crystal, space group, functional, result
Cr₁₆Zn₇GaO₂₄F₁₆, "P1̄, triclinic", ML-r2SCAN+U, magnetic energy difference ΔE = E_other − EFM (lowest-energy other order) -9 meV per magnetic atom
Y3In3Ga3Ir5Ru, R3m, ML-r2SCAN, ε2^inter(0.5 eV) 57